Learned estimates of DFT results for materials that may not exist.

compound & method & conduction offset (film less substrate) [eV] \\
\hline
PtS(110) [P4$_2$/mmc]/Ca$_3$Ti$_2$O$_7$(100) [Cmc2$_1$] heterojunction, lattice match 2 & ML-r2SCAN+rVV10 with HSE06 band edges & 0.03 \\